Machine-learning estimates, not calculations

Calculations on the fcc Pt (111)/trirutile Bi2MgO6 (101) interface with ML-estimated r2SCAN+rVV10 (remark: this method failed a lab check: work of separation) yield a work of separation per unit area of 2.63 J m⁻².
With ML-estimated r2SCAN+rVV10, we obtain for Pm-3m AuZn(100) on P63/mmc Os(0001) a work of separation per unit area of 3.66 J m⁻².
With ML-estimated r2SCAN+rVV10, we obtain for P-3m1 PdTe2(0001) on P63/mmc V2GaC(0001) a work of separation per unit area of 2.94 J m⁻².
With ML-estimated r2SCAN+rVV10, we obtain for the rhombohedral BiFeO3 (11-20)/perovskite CaSnO3 (001) interface a work of separation per unit area of 3.02 J m⁻².
Calculations on the cubic CuI (100)/tetragonal AlInAs2 (100) [zincblende (110)] interface with ML-estimated r2SCAN+rVV10 yield a work of separation per unit area of 0.65 J m⁻².
Calculations on Pnma Co2Si(101) on Pnma PtGe(101) with ML-estimated r2SCAN+rVV10 yield a work of separation per unit area of 4.07 J m⁻².
With ML-estimated r2SCAN+rVV10, we obtain for the cubic Ca (111)/cubic V3Sn (100) interface a work of separation per unit area of 2.1 J m⁻².
Calculations on the TiO2 (101) (P4_2/mnm)/rutile CoF2 (100) interface with ML-estimated r2SCAN+rVV10 yield a work of separation per unit area of 1.67 J m⁻².
With ML-estimated r2SCAN+rVV10, we obtain for Fm-3m TiN(100) on F-43m ScNiBi(100) (remark: this method failed a lab check: work of separation) a work of separation per unit area of 1.72 J m⁻².
With ML-estimated r2SCAN+rVV10, we obtain for Li(110) on B-ended AlB2(0001) (aluminium diboride structure) (remark: this method has passed no lab check, and failed one on pairs that react) an interface separation energy of 3.57 J m⁻².
With ML-estimated r2SCAN+rVV10, we obtain for the tetragonal TaO2 (110)/tetragonal CoPt (100) interface a work of separation per unit area of 1.99 J m⁻².
Calculations on the fcc Pb (111)/cubic Li2Te (110) interface with ML-estimated r2SCAN+rVV10 (remark: this method failed a lab check: work of separation) yield a work of separation per unit area of 0.4 J m⁻².
Calculations on the monoclinic YNbO4 (010)/cubic BeSe (100) interface with ML-estimated r2SCAN+rVV10 yield a work of separation per unit area of 1.77 J m⁻².
Calculations on the cubic ZrRu (110)/hexagonal Hf5Ge3 (10-10) interface with ML-estimated r2SCAN+rVV10 yield a work of separation per unit area of 4.35 J m⁻².
Calculations on the hcp Er (0001)/β-Mo2N (001) interface with ML-estimated r2SCAN+rVV10 yield a work of separation per unit area of 3.53 J m⁻².
With ML-estimated r2SCAN+rVV10, we obtain for the half-Heusler ZrCoBi (100)/β-ThCl4 (001) interface a work of separation per unit area of 0.77 J m⁻².
With ML-estimated r2SCAN+rVV10, we obtain for the GaN (10−10)/In (101) interface (remark: this method failed its lab check) an interface separation energy of 1.28 J m⁻².
With ML-estimated r2SCAN+rVV10, we obtain for the cubic NbO (100)/hexagonal WN (10-10) interface a work of separation per unit area of 4.43 J m⁻².
Calculations on I41/amd Sn(101) on I4/mcm CoSn2(110) with ML-estimated r2SCAN+rVV10 yield a work of separation per unit area of 1.6 J m⁻².
Calculations on the rhombohedral CuAlO2 (01-12)/cubic KZnF3 (100) interface with ML-estimated r2SCAN+rVV10 yield a work of separation per unit area of 1.49 J m⁻².
With ML-estimated r2SCAN+rVV10, we obtain for the cubic LuS (100)/GaSe (0001) (P6_3/mmc) interface (remark: this method failed a lab check: work of separation) a work of separation per unit area of 0.5 J m⁻².
Calculations on the hexagonal VB2 (10-11)/hexagonal Ru (0001) interface with ML-estimated r2SCAN+rVV10 yield a work of separation per unit area of 4.36 J m⁻².
Calculations on the orthorhombic SrCaGe (101)/orthorhombic OsP2 (001) interface with ML-estimated r2SCAN+rVV10 yield a work of separation per unit area of 2.29 J m⁻².
With ML-estimated r2SCAN+rVV10, we obtain for the chalcopyrite-type CuPN2 (101)/cubic BaO (100) interface a work of separation per unit area of 1.58 J m⁻².